Values estimated by a neural network (not calculations).

compound, space group, method, result
La3LuSe6 (lanthanum lutetium selenide), "R-3, no. 148", ML-DFT-r2SCAN, r2SCAN-calculated ε_inf 5.9
Y2TiS5 (yttrium titanium sulfide), "Pnma, no. 62", ML-DFT-r2SCAN, ε_∞ 9
Ga2SrSi2O8, "P2_1/c, no. 14", ML-DFT-HSE06, ε_∞ 2.6
CrLaO4Br, "C2/m, no. 12", ML-DFT-HSE06, ε_∞ 3.7